{"formula": "KBr(110)/Be(0001) interface", "xc": "ML-r2SCAN+rVV10", "remark": "this method failed a lab check", "work of interfacial separation per unit area [J m-2]": 0.3}
{"formula": "Fm-3m CaO(100) on Fm-3m Cu(111)", "xc": "ML-r2SCAN+rVV10", "remark": "this method failed a lab check", "interface separation energy [J m-2]": 1.0}
{"formula": "monoclinic intermetallic Ba6RhPtAg2", "sg": "P21/c, #14", "xc": "ML-DFT (r2SCAN)", "E_f [eV atom⁻¹]": -0.4}
{"formula": "non-crystalline Si0.83La0.11Ta0.06O1.98", "xc": "an ML model of a learned potential", "mass density (ρ) [g/cm3]": 2.9}